Machine-learning estimates, not calculations

- Hf3AlN(001) on NbP(001): ML-estimated r2SCAN+rVV10 W_sep 3.64 J/m2
- P-3m1 PdTe2(0001) on P6/mmm YbSi2(10-11): ML-estimated r2SCAN+rVV10 W_sep 1 J/m2
- ZrN(100) on Ac(100): ML-estimated r2SCAN+rVV10 W_sep 1.44 J/m2
- Pm-3m NbRh3(100) on I41/a HfGeO4(001): ML-estimated r2SCAN+rVV10 (remark: this method failed a lab check: work of separation) W_sep 2.11 J/m2
- TaTe2(20-1) on Ag(110): ML-estimated r2SCAN+rVV10 W_sep 1 J/m2
- Co2FeAl(110) on Ca3AsN(100): ML-estimated r2SCAN+rVV10 (remark: this method failed a lab check: work of separation) W_sep 1.16 J/m2
- MnPt(101) on CdAs2(110): ML-estimated r2SCAN+rVV10 (remark: this method failed a lab check: work of separation) W_sep 1.63 J/m2
- HfTe2(0001) on NiCl2(0001): ML-estimated r2SCAN+rVV10 (remark: this method failed a lab check: work of separation) W_sep 0.23 J/m2